Approximate values: calculated results with some random noise added.

The approximate r2SCAN data give the lowest energy found relative to the nearest-neighbour configuration for defects 4.33 Å apart in charge state +4 for v_{O}–v_{O} in c-diindium trioxide as 0.2 eV.
Estimated (-3/0) defect level above the top of the valence band for F_{O}–v_{Zr} in baddeleyite (zirconium(IV) oxide) (remark: the host may rearrange around F_O–v_Zr(0); F_O–v_Zr can rearrange into a lower defect) (approximate PBE0): about 2.12 eV.
Note that the approximate r2SCAN upper limit of the migration energy within the (0 0 1) plane for Cl migration by the vacancy mechanism in Al2O3 (C2/m, θ-phase, on O's site, paired with a vacancy of O, charge +1) (remark: At the highest saddle the closed shell isn't the lowest electronic state) is about 5.2 eV.
For the valence band offset (SiH relative to In2Se3-tet) of an In2Se3-tet/SiH van der Waals heterostructure (remark: this method failed a lab check: barrier for holes), approximate r2SCAN+rVV10 with HSE06 band edges yields about 0.07 eV.
[approximate HSE06] The pair binding energy (positive = bound) for neutral defects for Ga on Hf's site next to Sc on Hf's site in HfZrO4 (Pc, an ordered alloy) (remark: the host may rearrange around Ga_Hf–Sc_Hf(0)) is 0.7 eV.
Result for C_{O}–Zr_{In} in bixbyite diindium trioxide (remark: C_O–Zr_In(+7) may not be converged; the host may rearrange around C_O–Zr_In(+5); C_O–Zr_In(+5) may not be converged), approximate HSE06 level, (+5/+7) defect level above the top of the valence band: 0.75 eV.
The value we adopt for the approximate r2SCAN+rVV10 with HSE06 band edges conduction band offset (PbS relative to Ba2BiSbO6) of the PbS (100) [Fm-3m]/Ba2BiSbO6 (01-12) [R-3] heterojunction is -0.89 eV.
For structure II of the Σ27(552) boundary in tungsten co-substituted with fluorine on the loose site and hydrogen on the tight site, the ΔE_seg per defect expected from approximate r2SCAN (Ansatz, on a learned potential's structure, mesh ang: 12) is about -1.02 eV.
For reference, the approximate r2SCAN pair binding energy (positive = bound) for S_{As}^{+1} + Sn_{In}^{+1} -> (S_{As}-Sn_{In})^{+2} for S on As's site next to Sn on In's site in CuAu-I ordered InGaAs2 (P-4m2, an ordered alloy) is -0.28 eV.
Entry for Zn_{Cu}–H_{i} in cuprite (red copper oxide): approximate HSE06 (0/+1) defect level above the top of the valence band = about 0.82 eV.
Approximate HSE06 3D migration energy barrier Em for Cl migration by the vacancy mechanism in ZnSe (F-43m, zinc-blende, on Se's site, paired with a vacancy of Se, charge +1): about 2.35 eV.
Note on C_{Si}–Sb_{Si} in diamond cubic elemental silicon: pair binding energy (positive = bound) for EF = Ev + Eg/2 with approximate HSE06 is about 0.24 eV.
